Rough figures, taken from calculations and perturbed at random

approximate r2SCAN predicts that the Mg_Ti-V_Ti pair in TiC (rock-salt) (remark: The search reached its limit of time before it had tried every likely hop, so a lower path is likelier than usual; In r2SCAN the search met a form with two or more host atoms on other elements' sites, 3.7 eV under the path's top; The C atoms round a vacancy of Ti can bond to each other in many ways, of which a search meets only some) has a rate-limiting migration barrier (in all three dimensions) of 6.06 eV.
approximate HSE06 predicts that a complex of beryllium in place of one carbon atom and sulfur substituting for carbon in C [Fd-3m] has a binding energy at E_F = the valence band's top of 2.86 eV.
approximate HSE06 predicts that a complex of substitutional fluorine on the oxygen sublattice and nitrogen in place of one oxygen atom in β-Ga2O3 has a neutral-state association energy of 2.52 eV.
approximate HSE06 gives a single Ga atom replacing Si and Hf on the Si sublattice on neighbouring sites in α-quartz SiO2 [P3221] (remark: Ga_Si–Hf_Si(0) has rearranged away from the named sites) a binding energy (positive if they attract) (Ga_Si(0) + Hf_Si(0) → Ga_Si–Hf_Si(0)) of 0.76 eV.
approximate r2SCAN gives La_Al bound to a nearest-neighbour Al vacancy, q = -3 in AlN (wurtzite) a migration energy (within the (0 0 1) plane) of 2.96 eV.
approximate r2SCAN gives Ti interstitial carrying total charge +2 in ZnSe (zinc-blende, unpaired electrons: 2) (remark: The search reached its limit of time before it had tried every likely hop, so a lower path is likelier than usual) a migration barrier (in all three dimensions) of 1.14 eV.
approximate r2SCAN gives diffusing Co interstitials with charge +1 in Ge (diamond-cubic, unpaired electrons: 2) (remark: The search reached its limit of time before it had tried every likely hop, so a lower path is likelier than usual) a diffusion barrier (in all three dimensions) of 0.04 eV.
approximate HSE06 gives niobium in place of one tin atom paired with antimony replacing a tin atom in tetragonal rutile SnO2 a binding energy (positive if they attract) (Fermi level at the conduction band's bottom) of -0.56 eV.
approximate HSE06 gives the S_O-H_i pair in monoclinic HfO2 (remark: S_O–H_i(+7) is lower with its parts further apart; S_O–H_i(+7) may not be converged; S_O–H_i(+5) may not be converged; a level of S_O–H_i may be missing) a charge transition level (+7/+5) below the conduction band minimum of 4.97 eV.
approximate r2SCAN predicts that Ru interstitial carrying total charge +1 in zinc-blende InP (unpaired electrons: 3) (remark: The search reached its limit of time before it had tried every likely hop, so a lower path is likelier than usual) has an energy barrier for diffusion (excluding formation) (in all three dimensions) of 0.64 eV.
approximate HSE06 predicts that a nearest-neighbor pair of a F interstitial and C substituting for Si in 4H-SiC (remark: C_Si–F_i can rearrange into a lower defect) has a binding energy (positive if they attract) (Fermi level at the conduction band's bottom) of -0.72 eV.
approximate HSE06 predicts that the Al_Zr-C_O pair in monoclinic ZrO2 [P21/c] has a binding energy, neutral complex from neutral partners of 3.28 eV.
approximate HSE06 gives Nb substituting for W paired with O on the Se site in bulk 2H-WSe2 a pair binding energy at total charge -1 of -0.03 eV.
approximate HSE06 predicts that Si on La's site next to Si on La's site in hexagonal La2O3 has a thermodynamic +3/+2 level above the valence band of 0.72 eV.
approximate r2SCAN predicts that interstitially diffusing Br in charge state -1 in CaF2 [Fm-3m] (fluorite-type) has a diffusion barrier (within the (1 1 1) plane) of 0.28 eV.
approximate HSE06 gives O at a P site next to the P vacancy in zinc-blende GaP (remark: the host may rearrange around O_P–v_P(0); O_P–v_P can rearrange into a lower defect; v_P can rearrange into a lower defect) a binding energy for all-neutral constituents of 1.87 eV.
approximate HSE06 gives the first-neighbour pair formed by Hf at a site normally held by Si and C on the N sublattice in beta-Si3N4 a binding energy (positive if they attract) (C_N(+1) + Hf_Si(0) → C_N–Hf_Si(+1)) of -0.28 eV.
approximate HSE06 predicts that the C-on-O substitution next to the Y_Al substitutional defect in α-Al2O3 (remark: C_O–Y_Al(+4) may not be converged; the host may rearrange around C_O–Y_Al(+4); C_O(+4) may not be converged) has a binding energy of the +4 complex of 0.73 eV.
approximate HSE06 predicts that the P_Si substitutional defect in the first coordination shell of Au occupying one Si site in silicon has a binding energy of the pair in charge state 0 of 1.39 eV.
approximate r2SCAN gives migration of interstitial In in MgO [Fm-3m] (rock-salt, charge +3) (remark: In r2SCAN a form with the displaced host atom further from the guest, or the host further rearranged, lies up to 0.9 eV below the lowest compact form) a hopping barrier for long-range diffusion (in all three dimensions) of 2.19 eV.
approximate r2SCAN predicts that Ru_int [0] in MoS2 (bulk 2H) (remark: At the highest saddle the closed shell isn't the lowest electronic state; If the spin changes on the way, to 2 unpaired electrons, the barrier in r2SCAN could be as low as 0.87 eV; If the spin changes on the way, to 2 unpaired electrons, the barrier in HSE06 could be as low as 0.78 eV) has a migration barrier (within the (0 0 1) plane) of 1.13 eV.
approximate HSE06 predicts that Mn on Ga's site in wurtzite GaN [P63mc] has a transition level above valence band (0/-1) of 1.14 eV.
approximate HSE06 predicts that the Si-on-As substitution directly beside an empty Ga lattice site in zinc-blende GaAs (remark: Si_As–v_Ga(0) can rearrange into a lower defect; Si_As–v_Ga can rearrange into a lower defect; v_Ga can rearrange into a lower defect) has a binding energy, neutral complex from neutral partners of 1.2 eV.
approximate HSE06 gives the In_Zn substitutional defect immediately neighbouring the Ag-on-Zn substitution in wurtzite ZnO [P63mc] a thermodynamic +1/0 level above the valence band of 0.54 eV.
approximate HSE06 gives gallium substituting for hafnium paired with substitutional titanium on the hafnium sublattice in Hf0.5Zr0.5O2 in hafnia's polar orthorhombic form, with Hf and Zr in alternate (001) planes (remark: the host may rearrange around Ga_Hf–Ti_Hf(+2); the host may rearrange around Ga_Hf(+1); the host may rearrange around Ti_Hf(+2)) a binding energy (positive if they attract) (Fermi level at the host's own trapped hole's level) of 0.15 eV.
approximate r2SCAN gives diffusing Sn interstitials [+4] in ZrSiO4 (zircon-type) (remark: In r2SCAN a form with the displaced host atom further from the guest, or the host further rearranged, lies up to 0.6 eV below the lowest compact form) a migration barrier (along [0 0 1]) of 0.91 eV.
approximate HSE06 gives W at a site normally held by In directly beside Sn occupying one Ga site in InGaZnO4 [P2/m] (an ordered alloy) (remark: Sn_Ga–W_In(+2) can rearrange into a lower defect) a binding energy, neutral complex from neutral partners of -0.61 eV.
approximate r2SCAN predicts that Pd_i^+2 in SrTiO3 (tetragonal) has a migration barrier (in all three dimensions) of 3.1 eV.
approximate HSE06 predicts that substitutional P on the Ge site directly beside a single Ge vacancy in alpha-quartz GeO2 [P3121] (remark: P_Ge–v_Ge(-3) may not be converged; P_Ge–v_Ge can rearrange into a lower defect; v_Ge(-4) may not be converged; v_Ge can rearrange into a lower defect) has an association energy for P_Ge(+1) + v_Ge(-4) → P_Ge–v_Ge(-3) of 3.03 eV.
approximate r2SCAN gives the interstitial Ag atom, q = +1 in Sc2O3 [Ia-3] (bixbyite) a migration energy (in all three dimensions) of 1.4 eV.
approximate r2SCAN gives Ar in interstitial configuration, q = 0 in Si2N2O [Cmc21] (orthorhombic) a migration enthalpy (along [0 0 1]) of 0.82 eV.
approximate HSE06 predicts that the N_O-Si_In complex in bixbyite In2O3 [Ia-3] (remark: the host may rearrange around N_O–Si_In(+2)) has a +3/+2 level, VBM-referenced of 1.92 eV.